Wherever a method is named below, the value is a machine-learned estimate of what it would give, not a calculation or measurement. Some random noise has been added.

The E_bind (neutral pair from neutral constituents, energy cost of separating the pair) obtained with ML-estimated HSE for a vacancy of Si next to interstitial Na in α-quartz SiO2 (P3221) is 5.6 eV.
For Ga on Si's site next to interstitial Ni in 3C-SiC (F-43m), the binding energy (positive if they attract) (between neutral defects) expected from ML-estimated HSE is 2.19 eV.
The ML-estimated HSE value of the binding energy (positive if they attract) (between neutral defects) for the W_Zn-Ti_i complex in zinc-blende ZnS is 2.21 eV.
Result for substitutional lithium on the silicon site neighboring interstitial chromium in sinoite (N2OSi2), ML-estimated HSE level, binding energy Eb (positive means attraction) for neutral defects: 7.4 eV.
Estimated E_bind (neutral defects, energy cost of separating the pair) for a defect pair of a vacancy on the O sublattice and a substitutional Fe impurity at the Si site (V(O)–Fe(Si)) in zircon (ZrSiO₄) (ML-estimated HSE): 3.5 eV.
ML-estimated HSE binding energy (positive if they attract) (between neutral defects) for Ba on Ti's site next to interstitial Na in rutile TiO2 (P42/mnm): 3.62 eV.
The ML-estimated HSE prediction for the binding energy of the complex (neutral pair from neutral constituents, positive if bound) of the Ca(N)–Sc(i) complex in sinoite (Si2N2O) is about 3.0 eV.
The ML-estimated HSE E_bind (neutral defects, positive if bound) for the selenium-silicon pair (Se_N–Si_N) in GaN (gallium nitride) is about 2.1 eV.
For the association energy (energy cost of separating the pair) for neutral pair from neutral constituents for an interstitial platinum atom paired with a substitutional selenium impurity at the oxygen site (Pt_{i}–Se_{O}) in HZO (Pc, ordered alloy), the ML-estimated HSE value is 0.78 eV.
Here the binding energy Eb for neutral pair from neutral constituents (positive if bound) for H on S's site next to interstitial O in 2H-WS2 (P63/mmc) is given by ML-estimated HSE as about 3.0 eV.
We report the ML-estimated HSE complex binding energy for neutral defects (energy cost of separating the pair) for As on O's site next to Nb on Sn's site in alpha-SnO (P4/nmm) as 1.53 eV.
Entry for the complex formed by a vanadium atom occupying a Ga lattice site and a Cu atom occupying an In lattice site in CuAu-I ordered InGaAs2 (P-4m2, tetragonal, an ordered alloy): ML-estimated HSE binding energy (positive if they attract) (between neutral defects) = 1.2 eV.
This section concerns the S–Cu complex (S_O–Cu_Sn) in α-SnO, whose pair binding energy (neutral defects, isolated defects minus complex) in ML-estimated HSE is 1.03 eV.
Here the pair binding energy (neutral charge states, negative if unbound) for the zinc adatom paired with the tungsten adatom at nearest-neighbour distance in MoS2 monolayer is given by ML-estimated HSE as 1.7 eV.
Note on a defect pair of a vacant Cd site and interstitial Au (Va_Cd–Auᵢ) in zinc-blende CdTe (F-43m): E_b for neutral defects (> 0 is attractive) with ML-estimated HSE is 1.8 eV.
Based on ML-estimated HSE, the association energy for neutral pair from neutral constituents (positive if bound) for a complex of a Cl-for-O substitution and a F interstitial defect (Cl_O–F_i) in cubic Y2O3 is estimated at 3.71 eV.
For a Co–Li defect pair (Co$_{i}$–Li$_{i}$) in gallium antimonide GaSb, the binding energy (positive if they attract) (between neutral defects) at the ML-estimated HSE level of theory is 0.6 eV.
